Learned estimates of DFT results for possibly hypothetical materials (not simulated directly).

MgO (Fm-3m), O migration by the interstitial mechanism, path: the easiest by ML-r2SCAN on a learned potential's paths → E_mig 0.9 eV
RbCuSb2As2O24 (C2/m), migration of the Cu vacancy, ion charge: 2, path: the easiest by ML-r2SCAN+rVV10 on a learned potential's paths → E_mig 1.8 eV
BaSr2CoO5 (I4/mcm), Sr migration by the vacancy mechanism, charge: 3, path: the easiest by ML-HSE06 on a learned potential's paths → E_mig 1.3 eV
Na2MnNi3P2O10 (Pc), migration of the Ni vacancy, ion charge: 2, path: the easiest by ML-r2SCAN+U on a learned potential's paths → E_mig 1.3 eV